Estimated by a model fitted to DFT

Crystal	Case	Method	Activation energy for migration [eV]
rutile TiO2	mobile interstitial Sn, q = 0	surrogate HSE06	1.14